In place of calculations or measurements, all entries below give a machine-learned model's estimate of what the named method would yield. Some random noise has been added.

Within ML-predicted r2SCAN, the dopant segregation energy for the Zn interstitial in the interfacial region of Ti3Sb/Si(001) (remark: an idealized interface) comes to -1.04 eV.
For the work of separation (relaxed, with the impurity staying on whichever surface gives the lower energy) for an overlayer of Al(111) on CrB-type TaB(101) with Al at a coverage of 0.41 ML at the buried interface (remark: this method has passed no lab check, and failed one on pairs that react), the ML-predicted r2SCAN+rVV10 value is 2.41 J/m2.
We consider the nearest-neighbour pair of Cu at a site normally held by Si and a single Ta atom replacing Ge in SiGe (F-43m), for which the ML-predicted HSE06 association energy (energy released on pairing, with all species neutral) is 1.69 eV.
Note that the ML-predicted r2SCAN minimum segregation energy (interface minus semiconductor interior, at the most favourable site) for the C_Si substitutional defect at the junction of Zr2Si (relaxed from COD 2310931) and Si(111) (remark: an idealized interface) is about -0.79 eV.
At the ML-predicted HSE06 level, the defect-pair binding energy (all species neutral, positive for attraction) for a complex of one O atom in an interstitial position and Cu at an interstitial site at nearest-neighbour separation in orthorhombic Si2N2O is 3.0 eV.
For the NiAl(110)/MnP-type NiSi(111) stack with 6.2 Mn atoms per square nanometre between the layers (remark: this method has passed no lab check, and failed one on pairs that react), the ML-predicted r2SCAN+rVV10 relaxed film-substrate work of separation is 3.4 J/m².
Note that the ML-predicted r2SCAN impurity-modified work of separation for the W(110)/rutile-type IrO2(100) interface with 2/3 ML of H (remark: not checked against measurements) is 2.9 J/m2.
The interfacial work of separation (both surfaces relaxed, impurity retained by the one that binds it more strongly) that ML-predicted r2SCAN assigns to a film of Os(0001) on ZrO2(101) (tetragonal zirconia structure) with 0.86 ML of B at the interface (remark: not checked against measurements) is 1.6 J/m².
The ML-predicted r2SCAN prediction for the segregation energy per dopant atom of a substitutional In atom in the interfacial region of MoNi4/Si(111) (remark: an idealized interface) is -1.1 eV.
